{"formula": "Sr2Th4AlGe4", "sg": "R3m", "xc": "ML-DFT (r2SCAN)", "elastic constant (C44) [GPa]": 33.0}
{"formula": "NiCoN4", "sg": "C2221", "xc": "ML-DFT (r2SCAN)", "elastic constant (C44) [GPa]": 34.4}
{"formula": "cubic Pb9Al4La17N33", "sg": "F-43m, cubic", "xc": "ML-DFT (r2SCAN)", "elastic constant (C44) [GPa]": 50.5}
{"formula": "monoclinic Au2BaAs2", "sg": "P21/m, monoclinic", "xc": "ML-DFT (r2SCAN)", "elastic constant (C44) [GPa]": 28.3}
{"formula": "hexagonal TiNbSc", "sg": "P63/mmc, hexagonal", "xc": "ML-DFT (r2SCAN)", "elastic constant (C44) [GPa]": 41.9}
{"formula": "tetragonal Mn12Co", "sg": "I4/mmm, tetragonal", "xc": "ML-DFT (r2SCAN)", "elastic constant (C44) [GPa]": 72.3}
{"formula": "cubic Ni2MgSc", "sg": "Fm-3m, cubic", "xc": "ML-DFT (r2SCAN)", "elastic constant (C44) [GPa]": 60.5}
{"formula": "triclinic AlSc2CoO6", "sg": "P1, triclinic", "xc": "ML-r2SCAN+U", "elastic constant (C44) [GPa]": 107.0}
{"formula": "trigonal IrNi3Zr10Y3Sr3", "sg": "P-3m1, trigonal", "xc": "ML-DFT (r2SCAN)", "elastic constant (C44) [GPa]": 25.5}
{"formula": "InZrTaO6", "sg": "P-31c", "xc": "ML-DFT (r2SCAN)", "elastic constant (C44) [GPa]": 79.6}
{"formula": "ScBe3P3", "sg": "P63/mmc", "xc": "ML-DFT (r2SCAN)", "elastic constant (C44) [GPa]": 69.1}
{"formula": "orthorhombic SrTi2P6Rh15", "sg": "Ibam, orthorhombic", "xc": "ML-DFT (r2SCAN)", "elastic constant (C44) [GPa]": 77.5}
{"formula": "tetragonal Sn3NdLiC2O", "sg": "P4mm, tetragonal", "xc": "ML-DFT (r2SCAN)", "elastic constant (C44) [GPa]": 26.3}
{"formula": "monoclinic Hg3Pd3Ca2", "sg": "P21/m, monoclinic", "xc": "ML-DFT (r2SCAN)", "elastic constant (C44) [GPa]": 22.2}
{"formula": "Sc4O3S", "sg": "Cmmm", "xc": "ML-r2SCAN+rVV10", "elastic constant (C44) [GPa]": 80.5}
{"formula": "Sr2Ag4BiAs3", "sg": "P-4m2", "xc": "ML-r2SCAN+rVV10", "elastic constant (C44) [GPa]": 20.8}